Approximate values: calculated results with some random noise added.

For MoTeS on WTeSe (remark: this method failed a lab check: barrier for holes), the valence band step from the top layer to the bottom layer expected from approximate r2SCAN+rVV10 with HSE06 band edges is about 0.66 eV.
The approximate PBE0 functional places the binding energy (positive if bound) for S<sub>O</sub><sup>0</sup> + Cu<sub>i</sub><sup>-</sup> → (S<sub>O</sub>-Cu<sub>i</sub>)<sup>-</sup> for the Cu<sub>i</sub>-S<sub>O</sub> complex in alpha-quartz silicon(IV) oxide (remark: the host may rearrange around S_O–Cu_i(-1); the host may rearrange around Cu_i(-1)) at 0.6 eV.
For S for Si in plane 2 (site 1, with 4 Si as neighbours) at a contact of amorphous Ti0.50Si0.50 on Si, sample 14, the energy change on segregation from the bulk expected from approximate r2SCAN (VASP, relaxed) is -1.88 eV.
Within approximate r2SCAN with HSE06 band edges, the φ<sub>Bn</sub> for Cr2AlC on 4H-SiC(000-1) (remark: this method failed its lab check) comes to 2.31 eV.
The approximate r²SCAN value of the E<sub>m</sub> (3D, upper bound) for vacancy-assisted diffusion of substitutional F on N sites in gallium mononitride (GaN) (+3 charge state) (remark: The guest and the vacancy have formal charges of one sign, so they may repel, and be kept together only by the definition) is about 4.41 eV.
Note on AlP/AlAs on a (001) AlP substrate: valence band step from the second layer to the first layer with approximate HSE06 with spin–orbit coupling is about -0.70 eV.
The approximate r2SCAN with HSE06 band edges value of the φ<sub>Bp</sub> for crystalline MoAlN2 on amorphous Al2O3 with 2 O/nm² between them (remark: a learned potential made the glass; doubtful) is 3.85 eV.
Note that the approximate HSE migration barrier in all three dimensions for vacancy-assisted diffusion of substitutional Ge on In sites in indium monophosphide (InP) (-2 charge state) is about 2.78 eV.
For the free energy change per solute atom on segregation from the bulk to grain boundaries of P-doped Cu at 500 K, approximate r²SCAN yields -1.12 eV.
[approximate HSE06 with spin–orbit coupling] The valence band step from the second layer to the first layer for AlAs/Al0.6875Ga0.3125As on GaAs(001) is -0.18 eV.
Next is SrTiO<sub>3</sub>/LaAl<sub>x</sub>Sc<sub>1−x</sub>O<sub>3</sub> (x = 0.75) on a (001) LaAl<sub>0.75</sub>Sc<sub>0.25</sub>O<sub>3</sub> substrate, where approximate dielectric-dependent hybrid with spin–orbit coupling puts the valence band step from the second layer to the first layer at about 0.33 eV.
In this work, the φ<sub>Bn</sub> for a W/ZnS (001) stack (remark: this method failed a lab check: a barrier's change between two contacts on one III–V crystal; this method failed a lab check: a barrier's change between two nitrides or other such compounds on Si or Ge) at the approximate r2SCAN with HSE06 band edges level is 0.71 eV.
